Estimates, from a fitted model

Columns: ML-estimated high-frequency dielectric constant; ML-estimated highest Γ-point phonon frequency [cm⁻¹]; ML-estimated band gap [eV]
CaH<sub>2</sub>O<sub>5</sub>S is 2.5 2800 7.74